A fitted model's guesses for possibly hypothetical materials (not first-principles results).

Within ML-r2SCAN, Pd₅Cu₂Ga (space group No. 123) is found to have a modulus of rigidity of 50 GPa. amorphous iron-gallium-boron (67 at.% Fe, 14 at.% Ga and 19 at.% B) was studied in ML-r2SCAN (remark: a learned potential made the glass; the modulus is about 15% above a fully relaxed glass's), where its Young's modulus E equals 153 GPa. the junction between GaP₁₋ₓSbₓ (x = 0.8125) and InₓAl₁₋ₓP (x = 0.25) (substrate: GaAs₀.₃₁₂₅P₀.₆₈₇₅(001)) was studied in ML-HSE06 + SOC (remark: this method failed a lab check), where its CBO (In₀.₂₅Al₀.₇₅P − GaP₀.₁₈₇₅Sb₀.₈₁₂₅) equals -0.09 eV. ZrSe₂ monolayer/Ir(100) was studied in ML-r2SCAN+rVV10 with HSE06 band edges (remark: this method failed a lab check), where its Φ_Bn equals 0.50 eV.